Task: estimate the ML-HSE06 result for glassy Ti0.48Si0.41La0.11O1.945 (remark: a learned potential made the glass).
Answer: predicted energy gap including band tails 4.44 eV

Q: What does ML-r²SCAN+rVV10 give for the rhombohedral SrCN2(01-12)/monoclinic BiScO3(010) interface (remark: this method failed a lab check)?
A: The work of separation per unit area is 1.03 J m-2.

Task: estimate the ML-HSE06 result for Mo2Ag2O7 [P-1].
Answer: electronic part of the relative permittivity (ε_el) 4.73

Task: estimate the ML-r2SCAN result for NiRhSr [Imma].
Answer: unscreened plasma frequency 3.60 eV

Q: What does ML-r²SCAN+rVV10 give for amorphous Si63La32Fe5 oxide (remark: a learned potential made the glass)?
A: The Young's modulus of elasticity is 71 GPa.

Task: estimate the ML-r²SCAN+rVV10 with HSE06 band edges result for CaTiO3(001) with an Al3Sc(111) overlayer.
Answer: n-type Schottky barrier height 0.01 eV

Q: What does ML-r2SCAN give for the gallium–lanthanum anti-site defect pair in Ga5La3 [P6/mmm] (charge: 0)?
A: The E_f (close antisite pair) is 3.40 eV.

Q: What does ML-HSE06 give for ScTaMoO6 [C2/c]?
A: The electronic part of the relative permittivity (ε_el) is 5.33.

Task: estimate the ML-r²SCAN+rVV10 result for corundum-structured Al2O3(01−12) with a La(001) overlayer (remark: this method failed a lab check).
Answer: interface separation energy 1.65 J m-2

Q: What does ML-r²SCAN with hybrid band edges give for Si0.3Zr0.7O2 on monolayer WS2 (remark: a learned potential made the glass; this method failed a lab check)?
A: The conduction band offset (Zr0.7Si0.3O2 relative to WS2) is 1.56 eV.

Task: estimate the ML-r²SCAN+rVV10 result for C12H10F3N2Sb [P-1].
Answer: electron effective mass 4.6 m_e

Q: What does ML-r²SCAN+U give for the (11-20) PbBaKF5 surface [P3m1] (from the bulk band edges)?
A: The E_vac − E_VBM is 6.21 eV.